orthorhombic Al₄FN₃ (100) [Cmmm, no. 65]; ML-DFT-r2SCAN; E_vac − E_F 3.5 eV
tetragonal InNb [I4₁/amd, no. 141]; ML-DFT-r2SCAN; ΔH_f 0.0 eV per atom
LaSI (2L); ML-r²SCAN+rVV10 (remark: this method failed a lab check); separation energy per unit area 0.21 J/m^2
amorphous Zn₀.₄₂Ga₀.₂₈In₀.₂₃Ti₀.₀₇O₁.₃₂₅; ML-r²SCAN+rVV10 (remark: a learned potential made the glass); Young's modulus 101 GPa